Zn (Fm-3m), dilute Ru solute / ML-r2SCAN / heat of solution from its element: -0.11 eV
Pr2I6O18 (P21/c) / ML-r2SCAN / mean electron mass: 2.39 electron masses